Estimates for ideal, clean interfaces

{"compound": "W(110) [Im-3m] on a monoclinic Sc2Si2O7(110) substrate", "method": "ML-estimated r2SCAN+rVV10", "remark": "this method failed a lab check: work of separation", "ideal work of separation (W_sep) [J/m²]": 1.39}
{"compound": "tetragonal Ti5Te4(100) on a monoclinic MoO2(010) substrate", "method": "ML-estimated r2SCAN+rVV10", "ideal work of separation (W_sep) [J/m²]": 0.72}
{"compound": "cubic SrPd2(100) on a tetragonal LaSF(001) substrate", "method": "ML-estimated r2SCAN+rVV10", "remark": "this method failed a lab check: work of separation", "ideal work of separation (W_sep) [J/m²]": 1.49}
{"compound": "cubic VIr3(111) on a trigonal BaMg2As2(0001) substrate", "method": "ML-estimated r2SCAN+rVV10", "remark": "this method failed a lab check: work of separation", "ideal work of separation (W_sep) [J/m²]": 1.84}
{"compound": "hexagonal Ta2GaC(0001) on a triclinic Mg2V2O7(001) substrate", "method": "ML-estimated r2SCAN+rVV10", "remark": "this method failed a lab check: work of separation", "ideal work of separation (W_sep) [J/m²]": 2.13}
{"compound": "hexagonal NiSb(10-10) on a hexagonal Ti3AlC2(0001) substrate", "method": "ML-estimated r2SCAN+rVV10", "ideal work of separation (W_sep) [J/m²]": 3}
{"compound": "Zr-terminated SrZrO3(010)/Sr(111) interface", "method": "ML-estimated r2SCAN+rVV10", "remark": "this method failed a lab check: a work of adhesion's change between two substrates", "separation work [J/m²]": 1.16}
{"compound": "orthorhombic PdF4(010) on a trigonal Hf2N2S(01-11) substrate", "method": "ML-estimated r2SCAN+rVV10", "ideal work of separation (W_sep) [J/m²]": 2.08}